Neural-network predictions for possibly hypothetical materials (not simulated directly):

At the ML-DFT (r2SCAN) level, monoclinic MgSc₃InGd₄TiO₁₅ [P2₁] (remark: without LO-TO splitting) shows a highest-frequency Γ mode without LO–TO splitting of 712 cm^-1.

At the ML-DFT (r2SCAN) level, Gd2CoPd8 [R-3m] (remark: without LO-TO splitting) shows a highest-frequency Γ mode without LO–TO splitting of 244 cm^-1.

According to ML-r2SCAN+rVV10, cubic CsRbZr₂U₂Te₁₀ [F4̄3m] (remark: without LO-TO splitting) has a highest-frequency Γ mode without LO–TO splitting of 200 cm^-1.

According to ML-r2SCAN+rVV10, LiIO2·H2O [P21/c] (remark: without LO-TO splitting) has a highest-frequency Γ mode without LO–TO splitting of 3739 cm^-1.